# Predictions of a model fitted to DFT for real and hypothetical materials

With ML-r²SCAN, we obtain for BaCa4Mg2 [#65] a plasma frequency of 3.2 eV.
Calculations on a H interstitial defect (H_i) in NbO(AsO4) [#85] with ML-HSE06 (remark: further charges may be stable) yield a transition level above valence band (+1/0) of 3.9 eV.